Within ML-DFT-r2SCAN, amorphous titanium-germanium-boron-carbon (74 at.% Ti, 15 at.% Ge, 4 at.% B and 7 at.% C) (remark: a learned potential made the glass) is found to have a volumetric mass density of 4.84 g/cc. Within ML-r2SCAN+rVV10, amorphous Ge86Bi14 oxide (remark: a learned potential made the glass) is found to have a volumetric mass density of 4.34 g/cc. amorphous In47As32Sr21 oxide was studied in ML-r2SCAN+rVV10 (remark: a learned potential made the glass), where its volumetric mass density equals 5.53 g/cc. amorphous In-B-Ge-O (cation ratio In:B:Ge = 62:22:16) was studied in ML-r2SCAN+rVV10 (remark: a learned potential made the glass), where its volumetric mass density equals 5.71 g/cc.